(010) InAl<sub>3</sub>O<sub>6</sub> surface (P-1) by an ML model of the study of adsorption in HSE06 (starting from r2SCAN's structures) → ΔE<sub>ads</sub>(OH) at the HSE06 level 2.36 eV
(0001) Hf<sub>2</sub>Al<sub>3</sub>C<sub>4</sub> surface (P6<sub>3</sub>/mmc) by ML-RPBE → DFT-RPBE adsorption energy E<sub>ads</sub> of N -0.56 eV
Hf3Zr3Sb7PRh7 (Pm), (101) surface by an ML model of the study of adsorption in HSE06 (starting from r2SCAN's structures) → ΔE_H* (HSE06) -0.75 eV
(001) ZnCrCoSi<sub>2</sub> surface (P4/nmm) by ML-r2SCAN meta-GGA → energy of hydrogen adsorption with the regularized-restored SCAN (r²SCAN) functional -0.29 eV
(115) In<sub>2</sub>AsP surface (P-4m2) by ML-RPBE → E<sub>ads</sub> of OH (RPBE) 0.30 eV
(210) Fe<sub>2</sub>RhPt surface (P4/mmm) by an ML model of the study of adsorption in HSE06+D4 (starting from r2SCAN's structures) → adsorption energy of hydrogen from HSE06 with the D4 dispersion correction -0.76 eV
(101) YAg<sub>5</sub>Al<sub>7</sub> surface (Imm2) by an ML model of the study of adsorption in HSE06 (starting from r2SCAN's structures) → ΔE<sub>ads</sub>(COOH) at the HSE06 level -1.40 eV
(110) WNiRh<sub>6</sub> surface (C2/m) by ML-RPBE → DFT-RPBE adsorption energy E<sub>ads</sub> of O 0.00 eV
Hf2CrPd (P4/mmm), (103) surface by ML-RPBE → DFT-RPBE adsorption energy E<sub>ads</sub> of H -0.78 eV
(0001) CuZr<sub>3</sub>Te<sub>6</sub> surface (P-31m) by ML-RPBE → DFT-RPBE adsorption energy E<sub>ads</sub> of H 0.64 eV
(11-21) FeGaGe<sub>2</sub> surface (P-3m1) by an ML model of the study of adsorption in HSE06 (starting from r2SCAN's structures) → ΔE<sub>ads</sub>(CO) at the HSE06 level -1.16 eV
HfCuC2 (P4/nmm), (110) surface by ML-RPBE → DFT-RPBE adsorption energy E<sub>ads</sub> of Cl -1.70 eV
(110) Pd<sub>2</sub>Pt<sub>2</sub>In surface (C2/c) by ML-RPBE → DFT-RPBE adsorption energy E<sub>ads</sub> of H -0.35 eV
(010) FeCuO<sub>3</sub> surface (Pna2<sub>1</sub>) by an ML model of the study of adsorption in HSE06+D4 (starting from r2SCAN's structures) → HSE06-D4 adsorption energy of OH 1.00 eV
(01-18) Ti<sub>4</sub>ZrN<sub>3</sub> surface (R-3m) by ML-RPBE → DFT-RPBE adsorption energy E<sub>ads</sub> of N -3.23 eV
(11-20) CdZnSeS surface (R3m) by ML-r2SCAN meta-GGA → DFT-r2SCAN NH<sub>3</sub> adsorption energy -0.97 eV
ScTaSiC (I212121), (211) surface by ML-r2SCAN meta-GGA → energy of fluorine adsorption with the regularized-restored SCAN (r²SCAN) functional -2.69 eV
(20-21) Cu<sub>2</sub>Cr<sub>3</sub>S<sub>5</sub> surface (P6/mmm) by an ML model of the study of adsorption in HSE06+D4 (starting from r2SCAN's structures) → adsorption energy of hydrogen from HSE06 with the D4 dispersion correction -0.17 eV
(102) NiCuIn<sub>2</sub> surface (P4/mmm) by an ML model of the study of adsorption in HSE06 (starting from r2SCAN's structures) → ΔE_O* (HSE06) 0.88 eV
(130) Co<sub>2</sub>Pt<sub>3</sub>Ga<sub>2</sub> surface (Ibam) by ML-RPBE → E<sub>ads</sub> of CO (RPBE) -1.36 eV
(111) Mg<sub>2</sub>Zn surface (Fddd) by ML-r2SCAN meta-GGA → DFT-r2SCAN H<sub>2</sub>O adsorption energy -0.66 eV
(100) Sm<sub>2</sub>Re<sub>2</sub>C<sub>3</sub> surface (C2/m) by ML-RPBE → DFT-RPBE adsorption energy E<sub>ads</sub> of N -0.97 eV
(101) Fe<sub>2</sub>NiY surface (Pnma) by ML-r2SCAN meta-GGA → energy of hydrogen adsorption with the regularized-restored SCAN (r²SCAN) functional -0.90 eV
(110) Co<sub>2</sub>VZn surface (Fm-3m) by an ML model of the study of adsorption in HSE06+D4 (starting from r2SCAN's structures) → adsorption energy of oxygen from HSE06 with the D4 dispersion correction -1.66 eV